Estimates, from a fitted model

# ML-estimated thermal conductivity κ [W/(m K)]; ML-estimated mean atomic volume [Å³/atom]
Al0.83B0.17N [P63mc], 11.4 9.85
Cd0.98Ba0.02Se, 4.64 28.2
FeSe0.81S0.19, 3.33 18.56
Ca1.004Mg0.982Fe0.0104Cu0.0006Mn0.003C2O6 [R-3], 5.8 10.60
Fe1.97Zn0.03GeO4 [Pnma], 3.43 11.07
CoCuNb, 24.0 13.42
Ag4Bi2MnS6, 0.347 21.7
La2SeF4, 2.78 16.92
C0.06Mg0.03Mn0.97O, 4.31 11.22
Ba3FeMn6O13Y2, 2.20 13.55
Li3CaGa5S10, 1.97 20.4
S4Se4W, 1.80 25.1
Ba4Sr3VO12, 1.12 16.85
BCu2LiO5Se2, 1.58 12.65
NP, 48.0 13.00
KS3Ta, 1.25 23.9
Ba3Cd2P4, 1.47 27.9
BFe4LiO12Se2, 3.03 11.68
Ga1.9Sb0.1Te0.03, 22.2 19.63
MnO3Te, 1.68 14.67
Br7Cs5Hg, 0.375 41.8
Cs6CuS4, 0.57 38.3
AgFeLiO5P, 2.39 11.20
As2BeGe, 37.1 19.59
Al0.62B0.38N, 24.1 9.11
O6Rh2Se, 9.9 10.76
CdGe2Tm2, 15.2 21.5
I2La2Sn, 1.12 39.8
Ca4Si3, 2.03 26.0
Sr2RhZrO6, 2.98 12.90
GdIO2Pb [I4/mmm], 1.11 22.0
PPdTb, 5.8 18.31